Task: estimate the ML-r2SCAN+U result for NiTiMoO6 in R3, rhombohedral.
Answer: enthalpy of formation -2.20 eV per atom

Task: estimate the ML-r2SCAN+rVV10 result for Zr3YbCl7 in P3m1, trigonal.
Answer: enthalpy of formation -2.07 eV per atom

Task: estimate the ML-r2SCAN+rVV10 result for K3VTe3Se in Pnma, orthorhombic.
Answer: enthalpy of formation -1.02 eV per atom

Task: estimate the ML-DFT-r2SCAN result for BaCaZn3 in Cmcm, orthorhombic.
Answer: enthalpy of formation -0.20 eV per atom

Q: What does ML-DFT-r2SCAN give for La3Y3Zr2In24 in P4/mmm, tetragonal?
A: The enthalpy of formation is -0.51 eV per atom.

Q: What does ML-r2SCAN+rVV10 give for C7H5FN2I in P-1, triclinic?
A: The enthalpy of formation is -0.05 eV per atom.

Task: estimate the ML-DFT-r2SCAN result for Ge2O(BO3)2 in P4122.
Answer: enthalpy of formation -2.06 eV per atom

Q: What does ML-r2SCAN+rVV10 give for Ba6AsP2 in C2/m, monoclinic?
A: The enthalpy of formation is -1.04 eV per atom.